Surrogate-model predictions

With surrogate HSE06, we obtain for Lu on Hf's site next to interstitial Mn in monoclinic HfO2 a binding energy (positive if they attract) (Lu_Hf(-1) + Mn_i(+3) → Lu_Hf–Mn_i(+2)) of 0.97 eV.